Properties predicted by machine learning for materials that may not exist (not simulated directly)

Formula & Symmetry & System & Functional & Remark & Result \\
\hline
interface of ZnCdS (25% Zn) with Ga, coherently strained to (001)-oriented Zn0.25Cd0.75S & - & - & ML-HSE06 + spin-orbit coupling & this method failed a lab check & conduction band offset of the second layer with respect to the first layer 0.33 eV \\
InP with an a-La0.6Al0.4O1.09N0.27 overlayer & - & - & ML-r²SCAN with hybrid band edges & a learned potential made the glass; this method failed a lab check & conduction band offset of the insulator with respect to the semiconductor 2.25 eV \\
Ta2GaC(0001) on top of PbPo(111) & - & - & ML-r²SCAN+rVV10 with HSE06 band edges & this method failed a lab check & Schottky barrier height for electrons -0.55 eV \\
Fe2PtGe & F-43m, #216 & Fe and Pt on each other's sites, charge: 0 & ML-r²SCAN & - & energy cost of swapping two nearby atoms 0.10 eV \\
melt-quenched amorphous Ge0.94Ta0.06OxNy (N/(N+O) = 0.18) & - & - & ML-HSE & a learned potential made the glass & estimated gap with tail states 3.62 eV \\
CeNiIrO6 & P312, #149 & - & ML-r²SCAN+U & - & average electron effective mass 4.9 m_e \\
Ta8Al & R-3 & (10-10) surface & an ML model of the study of adsorption in HSE06 (starting from r²SCAN's structures) & - & HSE06 adsorption energy of O -2.90 eV \\
a-B10Fe82Ti8 & - & - & ML-r²SCAN & a learned potential made the glass; the modulus is about 15% above a fully relaxed glass's & Young's modulus of elasticity 147 GPa \\
amorphous Si89Al11 oxide & - & - & ML-r²SCAN+rVV10 & a learned potential made the glass & density 2.25 g/cm³ \\
melt-quenched amorphous Ge15Sr16Te69 & - & - & ML-r²SCAN with HSE06's shift & a learned potential made the glass; this method failed a lab check & estimated Tauc gap energy E_T 0.82 eV \\
AlAs(110) contacted by YTe & - & - & ML-r²SCAN & - & interfacial energy σ 0.08 J/m² \\
melt-quenched amorphous Te0.67B0.27Al0.06OxNy (N/(N+O) = 0.5) & - & - & ML-r²SCAN with HSE06's shift & a learned potential made the glass; this method failed a lab check & estimated Tauc gap energy E_T 2.48 eV \\